Task: estimate the ML-r2SCAN result for Ga in Cu at 750 K.
Answer: grain boundary segregation free energy -0.22 eV

Q: What does ML-r2SCAN give for tin in gold at 550 K?
A: The grain boundary segregation free energy is -0.34 eV.

Task: estimate the ML-r2SCAN result for tin in palladium at 800 K.
Answer: grain boundary segregation free energy -0.23 eV

Task: estimate the ML-r2SCAN result for Zn in Mo at 400 K.
Answer: grain boundary segregation free energy -0.57 eV